# ML estimates for possibly hypothetical materials

Formula  Functional  Remark  Valence band step from the second layer to the first layer [eV]
LaAlO₃/NaSbO₃ on SrTiO₃(001)  an ML model of a dielectric-dependent hybrid with spin–orbit coupling  this method failed a lab check  0.75
PbTi₀.₅Sn₀.₅O₃/BaTiO₃ on LaScO₃(001)  an ML model of a dielectric-dependent hybrid with spin–orbit coupling  this method failed a lab check  0.47
PbTi₀.₂₅Zr₀.₇₅O₃/PbZrO₃ on PbSn₀.₅Ti₀.₅O₃(001)  an ML model of a dielectric-dependent hybrid with spin–orbit coupling  this method failed a lab check  0.01
PbSnO₃/KTaO₃ on Ba₀.₅Pb₀.₅HfO₃(001)  an ML model of a dielectric-dependent hybrid with spin–orbit coupling  this method failed a lab check  0.33
β-In₀.₂₅Al₀.₇₅GaO₃/β-Al₀.₅In₀.₂₅Ga₁.₂₅O₃ on β-Al₀.₇₅In₀.₅Ga₀.₇₅O₃(−201)  an ML model of a dielectric-dependent hybrid with spin–orbit coupling  this method failed a lab check  -0.09
KNbO₃/LaSc₀.₇₅Al₀.₂₅O₃ on BiScO₃(001)  an ML model of a dielectric-dependent hybrid with spin–orbit coupling  this method failed a lab check  0.23
KSb₀.₂₅Nb₀.₇₅O₃/LaScO₃ on Ca₀.₅Pb₀.₅HfO₃(001)  an ML model of a dielectric-dependent hybrid with spin–orbit coupling  this method failed a lab check  -0.04
β-AlGa₀.₅In₀.₅O₃/β-In₀.₅Al₀.₅GaO₃ on β-Al₁.₅Ga₀.₅O₃(010)  an ML model of a dielectric-dependent hybrid with spin–orbit coupling  this method failed a lab check  -0.26
BiSc₀.₅Al₀.₅O₃/LaSc₀.₅Al₀.₅O₃ on AgNbO₃(001)  an ML model of a dielectric-dependent hybrid with spin–orbit coupling  this method failed a lab check  0.85
β-Al₀.₅In₀.₂₅Ga₁.₂₅O₃/β-In₀.₂₅Al₀.₇₅GaO₃ on β-Ga₂O₃(010)  an ML model of a dielectric-dependent hybrid with spin–orbit coupling  this method failed a lab check  0.08
KNb₀.₅Ta₀.₅O₃/KNbO₃ on KNbO₃(001)  an ML model of a dielectric-dependent hybrid with spin–orbit coupling  this method failed a lab check  -0.09
PbSn₀.₅Hf₀.₅O₃/LaAlO₃ on KTaO₃(001)  an ML model of a dielectric-dependent hybrid with spin–orbit coupling  this method failed a lab check  0.54
LaGaO₃/Pb₀.₅Ba₀.₅SnO₃ on SrZrO₃(001)  an ML model of a dielectric-dependent hybrid with spin–orbit coupling  this method failed a lab check  0.10
Ag₀.₅Na₀.₅NbO₃/Na₀.₅K₀.₅SbO₃ on LaScO₃(001)  an ML model of a dielectric-dependent hybrid with spin–orbit coupling  this method failed a lab check  0.90
Sr₀.₅Ba₀.₅HfO₃/KNb₀.₂₅Ta₀.₇₅O₃ on PbSnO₃(001)  an ML model of a dielectric-dependent hybrid with spin–orbit coupling  this method failed a lab check  -0.45
β-Ga₁.₅In₀.₅O₃/β-Al₁.₂₅In₀.₂₅Ga₀.₅O₃ on β-Al₀.₅In₀.₂₅Ga₁.₂₅O₃(010)  an ML model of a dielectric-dependent hybrid with spin–orbit coupling  this method failed a lab check  0.18
Ag₀.₅K₀.₅NbO₃/SrHf₀.₂₅Zr₀.₇₅O₃ on K₀.₅Ag₀.₅TaO₃(001)  an ML model of a dielectric-dependent hybrid with spin–orbit coupling  this method failed a lab check  0.79
Ca₀.₅Pb₀.₅Zr₀.₅Hf₀.₅O₃/SrSnO₃ on PbSnO₃(001)  an ML model of a dielectric-dependent hybrid with spin–orbit coupling  this method failed a lab check  1.61
Pb₀.₅Ca₀.₅SnO₃/SrGeO₃ on KTaO₃(001)  an ML model of a dielectric-dependent hybrid with spin–orbit coupling  this method failed a lab check  0.59
La₀.₅Y₀.₅Al₀.₂₅Sc₀.₇₅O₃/KTaO₃ on KNb₀.₇₅Sb₀.₂₅O₃(001)  an ML model of a dielectric-dependent hybrid with spin–orbit coupling  this method failed a lab check  0.05
LaGaO₃/NaNbO₃ on GdScO₃(001)  an ML model of a dielectric-dependent hybrid with spin–orbit coupling  this method failed a lab check  -0.09
PbHfO₃/Pb₀.₅Sr₀.₅TiO₃ on LaScO₃(001)  an ML model of a dielectric-dependent hybrid with spin–orbit coupling  this method failed a lab check  -0.08
KSb₀.₅Nb₀.₅O₃/LaScO₃ on SmScO₃(001)  an ML model of a dielectric-dependent hybrid with spin–orbit coupling  this method failed a lab check  -0.35
NaTaO₃/CaHfO₃ on SrTiO₃(001)  an ML model of a dielectric-dependent hybrid with spin–orbit coupling  this method failed a lab check  0.02